Compound & Method & Remark & Work of separation [J/m²] \\
\hline
tetragonal Ba2CaWO6(101)/zinc-blende ZnTe(110) & ML-r2SCAN+rVV10 & this method failed a lab check & 0.62 \\